Estimates for ideal, clean interfaces

Crystal, Functional, Remark, Ideal work of separation (W_sep) [J m-2]
F-43m BeTe(110)/R-3m RbSmS2(0001) interface, ML-r2SCAN+rVV10, -, 0.15
Pm-3n Nb3Au(111) on P-62m Pd2Si(0001), ML-r2SCAN+rVV10, -, 3.76
P42/mnm MoO2(100)/Fm-3m HfC(100) interface, ML-r2SCAN+rVV10, -, 1.35
Pmmn CuTe(001)/Cm B4C(010) interface, ML-r2SCAN+rVV10, this method failed a lab check: work of separation, 1.56